Estimated by a model fitted to DFT

{"compound": "Hf5Te4(110)/MgSe(100) interface", "method": "ML-r2SCAN+rVV10", "remark": "this method failed a lab check: work of separation", "work of separation [J/m²]": 0.8}
{"compound": "Ti2GaN(10-10)/Ti3Al(10-10) interface", "method": "ML-r2SCAN+rVV10", "work of separation [J/m²]": 2.9}
{"compound": "Pm-3m LiTl(100) on Pnma Ca2Si(001)", "method": "ML-r2SCAN+rVV10", "remark": "this method failed a lab check: work of separation", "work of separation [J/m²]": 1.1}
{"compound": "SrTl(111)/TaB2(0001) interface", "method": "ML-r2SCAN+rVV10", "work of separation [J/m²]": 2.5}